Na2ZrS3 (space group #12) | ML-DFT-r2SCAN | average electron effective mass 1.0 m_e
KCrSiO4 (space group #74), neutral vacant O site (Va(O)), O-rich | ML-r²SCAN+U | E_f 5.7 eV
amorphous Si2Tb2O7 on GaSb | ML-r²SCAN with hybrid band edges (remark: a learned potential made the glass; this method failed a lab check; 4f levels left out) | conduction band offset (Si2Tb2O7 relative to GaSb) 2.9 eV
Cs2TiO2(O2) (space group #15) | ML-DFT-r2SCAN | bulk modulus K 31 GPa
GeS monolayer on a CoSi2(110) electrode | ML-r²SCAN+rVV10 with HSE06 band edges (remark: this method failed a lab check) | Ec − EF at the interface 1.2 eV
BaTm2O4 (space group #174) | ML-DFT-r2SCAN (remark: without LO-TO splitting) | ω_max(Γ) 598 cm-1
(110) BiGaGeO5 surface (space group #15), from the bulk band edges | ML-DFT-r2SCAN | valence band maximum below the vacuum level 6.6 eV
Zr-Cu-P-Nb glass (24 at.% Cu, 16 at.% P and 13 at.% Nb, balance Zr) | ML-DFT-r2SCAN (remark: a learned potential made the glass; the modulus is about 15% above a fully relaxed glass's) | Young modulus 107 GPa
PKU-5 (Al4B6O15), Mg on Al's site, in the growth that favours it most | ML-r²SCAN with HSE06 band edges (remark: further charges may be stable) | defect formation energy with EF halfway between the VBM and CBM -0.3 eV
Ba2GeS4 (space group #40) | ML-DFT-HSE06 | estimated VBM–CBM gap 3.7 eV
TaZnAl2 (space group P4/mmm) | ML-r²SCAN+rVV10 | shear modulus of elasticity 76 GPa
Ac2Te3 (space group #62) | ML-r²SCAN and r²SCAN+rVV10 | static dielectric constant κ 18
ZrTiSi3Se (space group #63) | ML-r²SCAN, from the Fermi surface | mean intraband plasma frequency 2.6 eV
Ca2NbO3N (space group #36) | ML-r²SCAN, with HSE06's ε∞ | static dielectric constant κ 14
(110) Mg12Zn7Ga2 surface (space group #65) | an ML model of the study of adsorption in HSE06+D4 (starting from r²SCAN+rVV10's structures) | CO adsorption energy (HSE06+D4) -0.6 eV
Ru(0001) on Ta2O5(100) (B-type pentoxide structure) | ML-r²SCAN+rVV10 with HSE06 band edges | Ec − EF at the interface 1.2 eV
Ti2Pd2InSb (space group I-42d) | ML-DFT-r2SCAN | static dielectric constant κ 28
amorphous aluminum silicon yttrium magnesium oxide (Al0.44Si0.32Y0.19Mg0.05O1.635) | ML-r²SCAN with HSE06's shift (remark: a learned potential made the glass; this method failed a lab check) | estimated E_Tauc 6.2 eV
CaMgZr2O6 (space group #146) | ML-DFT-r2SCAN | static dielectric constant κ 16
Bi12CrGe11O36 (space group #1) | ML-r²SCAN+rVV10 | shear modulus of elasticity 32 GPa
Hg0.5625Zn0.4375Se/GaSb on InP(001) | ML-HSE06 + spin-orbit coupling (remark: this method failed a lab check) | VBO (Hg0.5625Zn0.4375Se − GaSb) -1.2 eV
NiS(02-21) (R3m)/BaZrO3(100) (Pm-3m) Schottky contact | ML-r²SCAN+rVV10 with HSE06 band edges (remark: this method failed a lab check) | Ec − EF at the interface 2.6 eV
Pr3RhTe4 (space group I-42d) | ML-r²SCAN+rVV10 | hole effective mass 0.7 m_e
C10H24AgN2PbO5 (space group C2) | ML-r²SCAN+rVV10 | hole effective mass 4 m_e
SrPb2Cl6 (space group P21) | ML-r²SCAN+rVV10 | hole effective mass 2.2 m_e
Bi2Ag5In4 (space group Fmmm) | ML-DFT-r2SCAN | bulk modulus K 60 GPa
arsenene monolayer on a Cd(0001) electrode | ML-r²SCAN+rVV10 with HSE06 band edges (remark: this method failed a lab check) | Ec − EF at the interface 0.5 eV
(010) Ca12Cu3PdO24 surface (space group #9) | ML-DFT-r2SCAN | specific surface energy 0.9 J m-2
Sr3Ir4Ga4 (space group I-43m) | ML-DFT-r2SCAN | plasma energy 2.2 eV
amorphous indium aluminum tin zinc oxide (In0.31Al0.27Sn0.25Zn0.17O1.54) | ML-r²SCAN+rVV10 (remark: a learned potential made the glass) | per-atom formation energy -2.1 eV atom⁻¹
SnZn8 (space group #139) | ML-DFT-r2SCAN | estimated VBM–CBM gap 0.0 eV
amorphous hafnium aluminum tantalum oxide (Hf0.43Al0.3Ta0.27O1.985) | ML-r²SCAN with HSE06's shift (remark: a learned potential made the glass; this method failed a lab check) | estimated E_Tauc 5.0 eV